Calculated results with some random noise added

Compound & Symmetry & Case & Functional & Remark & Result \\
\hline
Y2O3 & - & Sc(Y) diffusing via V(Y) carrying total charge -3, bixbyite & approximate r2SCAN & - & migration enthalpy (in all three dimensions) 3.04 eV \\
Ge & Fd-3m & As(i) carrying total charge +1, diamond-cubic & approximate r2SCAN & - & long-range migration barrier (in all three dimensions) 0.23 eV \\
bcc Nb & - & substitutional Ag on the Nb sublattice diffusing with a Nb vacancy & approximate r2SCAN & - & migration energy (in all three dimensions) 0.56 eV \\
Al2O3 & - & H atom at an interstitial site carrying total charge -1, θ-phase & approximate r2SCAN & - & rate-limiting migration barrier (along [0 1 0]) 1.34 eV \\
BAs & F-43m & Ge_B bound to a nearest-neighbour B vacancy, q = -2, zinc-blende & approximate r2SCAN & - & kinetic barrier to long-range diffusion (in all three dimensions) 3.58 eV \\
TiN & Fm-3m & fluorine hopping via vacancies, rock-salt, on N's site, paired with a vacancy of N & approximate r2SCAN & - & migration enthalpy (in all three dimensions) 2.63 eV \\
ZnS & F-43m & B migration by the interstitial mechanism, zinc-blende, charge +3 & approximate HSE06 & - & migration enthalpy (in all three dimensions) 1.2 eV \\
BN & - & P_int carrying total charge -1, zinc-blende & approximate HSE06 & The r2SCAN search in the smaller supercell gave a path whose top lies 0.3 eV above this path's highest saddle in that same cell & kinetic barrier to long-range diffusion (in all three dimensions) 6.26 eV \\
LaAlO3 & - & interstitial In atom carrying total charge +1, rhombohedral & approximate r2SCAN & r2SCAN's barrier changed by -0.31 eV from the smaller supercell to the larger, so it may not be converged in the cell's size & energy barrier for diffusion (excluding formation) (within the (0 0 1) plane) 1.1 eV \\
SiC & P63mc & P migration by the interstitial mechanism, 4H, charge +3 & approximate r2SCAN & - & migration enthalpy (within the (0 0 1) plane) 1.51 eV \\
ZrSiO4 & - & S atom at an interstitial site in charge state +2, zircon-type & approximate r2SCAN & - & migration barrier (along [0 0 1]) 1.53 eV \\
rutile TiO2 & - & Sb in interstitial configuration carrying total charge +5 & approximate r2SCAN & r2SCAN's barrier changed by -0.58 eV from the smaller supercell to the larger, so it may not be converged in the cell's size & diffusion barrier (within the (0 0 1) plane) 1.93 eV \\
InP & F-43m & P-site N with an adjacent P vacancy carrying total charge -1, zinc-blende & approximate HSE06 & - & kinetic barrier to long-range diffusion (in all three dimensions) 1.98 eV \\
Hf0.5Zr0.5O2 in hafnia's polar orthorhombic form, with Hf and Zr in alternate (001) planes & - & Zn on interstitial sites, q = 0 & approximate r2SCAN & - & migration energy (along [1 0 0]) 1.7 eV \\
Cu & Fm-3m & Pt on Cu moving with a neighbouring V_Cu, fcc & approximate r2SCAN & - & activation energy for migration (in all three dimensions) 1.34 eV \\
In2O3 & - & mobile interstitial Mo with charge +3, bixbyite, unpaired electrons: 3 & approximate r2SCAN & At the lowest form or the saddle a carrier is only weakly bound, and spreads over much of the supercell & hopping barrier for long-range diffusion (in all three dimensions) 2.65 eV \\
cubic CaF$_{2}$ & Fm$\bar{3}$m, #225 & interstitial vanadium diffusion, fluorite-type, doubly positive, unpaired electrons: 3 & approximate hybrid DFT (HSE06) & r2SCAN's barrier changed by -0.35 eV from the smaller supercell to the larger, so it may not be converged in the cell's size & three-dimensional migration energy 2.38 eV \\
Si & - & H(i) in charge state -1, diamond-cubic & approximate HSE06 & - & migration enthalpy (in all three dimensions) 0.17 eV \\
YF3 & Pnma & H atom at an interstitial site carrying total charge +1, orthorhombic & approximate r2SCAN & - & migration energy (within the (0 1 0) plane) 0.87 eV \\
Ti & P63/mmc & Co(Ti) diffusing via V(Ti), hcp & approximate r2SCAN & The search reached its limit of time before it had tried every likely hop, so a lower path is likelier than usual & migration barrier (in all three dimensions) 0.46 eV \\
zinc-blende AlAs & - & mobile interstitial Br carrying total charge +1 & approximate r2SCAN & - & rate-limiting migration barrier (in all three dimensions) 1.3 eV \\
ZnSe & - & P_i with charge +1, zinc-blende & approximate r2SCAN & - & migration barrier (in all three dimensions) 0.39 eV \\
zinc-blende ZnTe & - & Sb in interstitial configuration [-1] & approximate r2SCAN & The final single points moved r2SCAN's barrier by +0.14 eV, so it depends on the k-points, or on which electronic state a run finds & activation energy for migration (in all three dimensions) 0.28 eV \\
GeO2 & P42/mnm & Mo interstitial, q = +2, rutile, unpaired electrons: 2 & approximate r2SCAN & - & migration barrier (along [0 0 1]) 1.73 eV \\
C & - & vacancy-assisted N on C sites (with V_C) [-1], diamond-cubic, unpaired electrons: 2 & approximate r2SCAN & If the spin changes on the way, to 0 unpaired electrons, the barrier in r2SCAN could be as low as 5.76 eV; If the spin changes on the way, to 0 unpaired electrons, the barrier in HSE06 could be as low as 6.05 eV, or lower if opposite spins part & migration energy (in all three dimensions) 6.43 eV \\
GaN & P63mc & Pt interstitial with charge 0, wurtzite & approximate r2SCAN & - & activation energy for migration (within the (0 0 1) plane) 1.53 eV \\
LiTaO3 & R3c & migration of interstitial Cl, rhombohedral, charge +1 & approximate r2SCAN & - & migration enthalpy (in all three dimensions) 1.06 eV \\
MgO & Fm-3m & interstitially diffusing H with charge +1, rock-salt & approximate r2SCAN & - & migration enthalpy (in all three dimensions) 0.01 eV \\
ZnO & P63mc & migration of interstitial phosphorus, wurtzite, charge +3 & approximate r2SCAN & In r2SCAN a form with the displaced host atom further from the guest, or the host further rearranged, lies up to 0.3 eV below the lowest compact form; At the lowest form or the saddle a carrier is only weakly bound, and spreads over much of the supercell & kinetic barrier to long-range diffusion (within the (0 0 1) plane) 1.33 eV \\
WSe2 & P63/mmc & interstitial gold diffusion, bulk 2H, charge +1 & approximate r2SCAN & r2SCAN's barrier changed by -0.12 eV from the smaller supercell to the larger, so it may not be converged in the cell's size & hopping barrier for long-range diffusion (within the (0 0 1) plane) 0.14 eV \\
CdTe & F-43m & interstitially diffusing Cu in the +1 charge state, zinc-blende & approximate r2SCAN & - & migration enthalpy (in all three dimensions) 0.16 eV \\
α-quartz SiO2 & - & S_O–V_O complex, q = +2 & approximate r2SCAN & r2SCAN's barrier changed by +0.54 eV from the smaller supercell to the larger, so it may not be converged in the cell's size; The r2SCAN search in 72 sites also met a path whose top is at only about 2.7 eV; The lowest form's or the saddle's largest moves, in the smaller cell and then in HSE06, add up to over 0.8 Å, so HSE06's value is less sure & migration barrier (in all three dimensions) 3.81 eV \\